{"formula": "CaZrO₃/PbTiO₃ heterojunction grown on KSbO₃(001)", "xc": "an ML model of a dielectric-dependent hybrid + spin-orbit coupling", "remark": "this method failed a lab check", "VBO (first layer − the second layer) [eV]": -1.57}
{"formula": "CdIn₂GeAs₄", "sg": "I4̄2m", "case": "Cd diffusion via vacancies, ion charge: 2, path: the easiest", "xc": "ML-r2SCAN+rVV10 on a learned potential's paths", "migration energy barrier [eV]": 1.68}
{"formula": "CaNp(PO₄)₂", "sg": "C2", "xc": "ML-r²SCAN", "B0 [GPa]": 91}
{"formula": "Ir(111)/1L BiOI", "xc": "ML-r2SCAN+rVV10", "rigid work of separation [J/m²]": 0.59}
{"formula": "C₁₀H₁₄Hg₂N₄O₈", "sg": "P1", "xc": "ML-r2SCAN+rVV10", "electron effective mass m* [m_e]": 4.0}
{"formula": "orthorhombic KO(111)/hexagonal Zr(0001) interface, lattice match 3", "xc": "ML-r2SCAN+rVV10", "remark": "this method failed a lab check", "work of separation [J/m²]": 0.66}
{"formula": "amorphous Si₀.₅₄K₀.₂₅Na₀.₁₃B₀.₀₈O₁.₃₉", "xc": "ML-r2SCAN+rVV10", "remark": "a learned potential made the glass", "tensile modulus [GPa]": 36.6}
{"formula": "Ba₄TaSi₆MoAu₆", "sg": "R3̄m", "xc": "ML-r²SCAN", "unscreened plasma frequency [eV]": 2.36}
{"formula": "ReRuZn (110) surface", "sg": "P4mm", "xc": "ML-PBEsol", "surface energy σ [J/m²]": 2.41}
{"formula": "Sr₆Zn₂AgPt₆Rh₉", "sg": "R3̄m", "xc": "ML-r²SCAN", "unscreened plasma frequency [eV]": 2.74}
{"formula": "YNb₂O₅N", "sg": "P2₁/c", "xc": "ML-r²SCAN", "ΔEf [eV/atom]": -2.93}
{"formula": "CaV₂O₄", "sg": "P1̄", "xc": "ML-r2SCAN+U", "estimated Eg [eV]": 1.09}
{"formula": "interface between largely disordered LuPt and a-HfSiO₄, interfacial oxygen 7 nm⁻²", "xc": "ML-r²SCAN", "remark": "a learned potential made the glass; this method failed a lab check", "effective work function [eV]": 4.16}
{"formula": "Sr₄Pb₃Cu₂S₈", "sg": "C2/m", "case": "Pb diffusion via vacancies, ion charge: 1, path: the easiest", "xc": "ML-HSE06 on a learned potential's paths", "migration energy barrier [eV]": 1.64}
{"formula": "NiVF6", "sg": "P-1", "xc": "ML-r2SCAN+U", "remark": "without LO-TO splitting", "top zone-centre optical mode [cm^-1]": 655}
{"formula": "SnGeCl4", "sg": "C2/m", "xc": "ML-r2SCAN+rVV10", "elastic shear modulus [GPa]": 7.6}